At the ML-r²SCAN+rVV10 with HSE06 band edges level, monolayer HfSe₂/Tl(101̄0) (remark: this method failed a lab check) shows an electron barrier of 0.2 eV.